Estimated by a model fitted to DFT

[estimated HSE06] monoclinic HfO2 (space group P21/c), 1NN complex of an interstitial O atom with substitutional Lu on the Hf site (remark: shallow levels aren't counted): transition level for +1/0 relative to the VBM = 1.19 eV
[ML-HSE06] silicon, Mn interstitial directly beside an extra Mn atom between lattice sites (remark: shallow levels aren't counted): ε(+1/0) above the valence band maximum = 0.87 eV
[ML-estimated HSE06] rock-salt MgO, nearest-neighbor pair of Hf substituting for Mg and an As atom occupying an O site (remark: shallow levels aren't counted): energy of the +3/+2 transition above the valence band top = 1.2 eV
[surrogate HSE06] bixbyite In2O3 (space group Ia-3), C at an interstitial site immediately neighbouring substitutional La on the In site (remark: shallow levels aren't counted): transition level above valence band (+4/+2) = 1.76 eV
[surrogate HSE06] corundum (Al2O3), nearest-neighbor pair of a manganese atom occupying an aluminum site and substitutional potassium on the aluminum sublattice (remark: shallow levels aren't counted): 0/-1 thermodynamic level (from VBM) = 1.84 eV
[ML-estimated HSE06] wurtzite BeO (space group P63mc), Br on the O sublattice and a single Na interstitial side by side (remark: shallow levels aren't counted): energy of the +2/0 transition above the valence band top = 6.88 eV
[ML-HSE06] zinc-blende CdTe (space group F-43m), Sn_Cd-Cu_i pair (remark: shallow levels aren't counted): location of ε(+3/+1) above the valence band edge = 0.48 eV
[estimated HSE06] Hf0.5Zr0.5O2 in hafnia's polar orthorhombic form, with Hf and Zr in alternate (001) planes, Cu in place of one Hf atom paired with a Ta_Hf substitution (remark: shallow levels aren't counted): transition level for +1/0 relative to the VBM = 0.78 eV
[ML-predicted HSE06] wurtzite ZnO (space group P63mc), P at a site normally held by O next to the C_Zn substitutional defect (remark: shallow levels aren't counted): E(+3/+2) − E_VBM = 0.36 eV
[ML-estimated HSE06] 4H-SiC, Ti at a C site next to an extra, interstitial Mn atom (remark: shallow levels aren't counted): E(+3/+2) − E_VBM = 0.5 eV
[surrogate HSE06] hafnon (HfSiO4), nearest-neighbor pair of an O vacancy and Fe in place of one Si atom (remark: shallow levels aren't counted): transition level above valence band (+3/+2) = 0.14 eV
[estimated HSE06] monoclinic ZrO2 (space group P21/c), extra N atom between lattice sites and B substituting for Zr side by side (remark: shallow levels aren't counted): position of the +1/0 level above the VBM = 2.51 eV
[estimated HSE06] zinc-blende GaP (space group F-43m), first-neighbour pair formed by F at a site normally held by P and one Sr atom in place of a host Ga atom (remark: shallow levels aren't counted): +1/0 level relative to the VBM = 1.27 eV
[ML-HSE06] zinc-blende AlAs, nearest-neighbour configuration of substitutional Si on the Al site and the Zr_Al substitutional defect (remark: shallow levels aren't counted): transition level for +1/0 relative to the VBM = 1.66 eV
[ML-estimated HSE06] α-quartz SiO2, one O atom in an interstitial position paired with an interstitial Cu atom at nearest-neighbour distance (remark: shallow levels aren't counted): E(+1/0) − E_VBM = 2.85 eV
[surrogate HSE06] w-AlN, Li_Al-Na_Al pair (remark: shallow levels aren't counted): position of the +1/0 level above the VBM = 0.43 eV
[estimated HSE06] alpha-SnO (space group P4/nmm), extra, interstitial iron atom next to an extra, interstitial oxygen atom (remark: shallow levels aren't counted): ε(+2/0) − E_V = 0.14 eV
[ML-HSE06] hexagonal La2O3 (space group P-3m1), nearest-neighbor pair of a C_O substitution and Al on the La site (remark: shallow levels aren't counted): energy of the 0/-1 transition above the valence band top = 3.37 eV
[surrogate HSE06] anatase TiO2, Fe_i interstitial beside a Co interstitial (remark: shallow levels aren't counted): energy of the +5/+4 transition above the valence band top = 1.43 eV
[ML-HSE06] rhombohedral LaAlO3 (space group R-3c), nearest-neighbor pair of Ge on the Al site and Ga in place of one La atom (remark: shallow levels aren't counted): -1/-2 level, VBM-referenced = 5.13 eV
[surrogate HSE06] β-Ga2O3, Cl interstitial and the Ba-on-Ga substitution side by side (remark: shallow levels aren't counted): 0/-1 level relative to the VBM = 3.2 eV
[ML-HSE06] CuAu-type InGaAs2, Sb on Ga's site next to Ta on Ga's site, an ordered alloy (remark: shallow levels aren't counted): ε(+2/+1) above the valence band maximum = 0.62 eV
[ML-estimated HSE06] zinc-blende BN, Al on B's site next to W on B's site (remark: shallow levels aren't counted): +3/+2 charge-state transition energy above the VBM = 1.54 eV
[ML-HSE06] tetragonal SrTiO3, complex of the I-on-O substitution and one Fe atom in place of a host Ti atom at nearest-neighbour separation (remark: shallow levels aren't counted): position of the +2/+1 level above the VBM = 0.77 eV
[estimated HSE06] sinoite (Si2N2O), Ag on Si's site next to Se on O's site (remark: shallow levels aren't counted): transition level above valence band (-2/-3) = 4.19 eV
[ML-HSE06] bulk 2H-WSe2, P-on-Se substitution and Sn occupying one W site side by side (remark: shallow levels aren't counted): location of ε(-2/-3) above the valence band edge = 1.27 eV
[estimated HSE06] CaF2 (space group Fm-3m), complex of Si substituting for Ca and the Te_F substitutional defect at nearest-neighbour separation (remark: shallow levels aren't counted): transition level for +5/+3 relative to the VBM = 1.86 eV
[ML-estimated HSE06] InGaZnO4 (space group P2/m), silver on the gallium site paired with an extra, interstitial sodium atom, an ordered alloy (remark: shallow levels aren't counted): E(+1/0) − E_VBM = 0.55 eV
[surrogate HSE06] Ge-I, substitutional As on the Ge sublattice next to O substituting for Ge (remark: shallow levels aren't counted): E(+1/-1) − E_VBM = 0.49 eV
[ML-predicted HSE06] tetragonal rutile SnO2, nearest-neighbour configuration of the Be_Sn substitutional defect and Li substituting for Sn (remark: shallow levels aren't counted): ε(-3/-4) referenced to the valence band edge = 2.62 eV
[ML-HSE06] diamond, complex of Be replacing a C atom and a Pt_C substitution (remark: shallow levels aren't counted): ε(-1/-2) above the valence band maximum = 4.69 eV
[surrogate HSE06] bixbyite Y2O3, single O interstitial next to interstitial Ni (remark: shallow levels aren't counted): transition level above valence band (0/-1) = 2.66 eV